# Surrogate-model predictions for known or invented materials (not simulated directly)

formula & symmetry & theory & B/G \\
\hline
TaNb2Au & Cmmm & ML-r2SCAN & 3.3 \\
Ba2CGe2O8 & P4bm, #100 & ML-r2SCAN & 2.3 \\
WNF3 & P2/m, #10 & ML-r²SCAN+U & 1.5 \\
YbMn2 & P63/mmc & ML-r2SCAN & 1.21 \\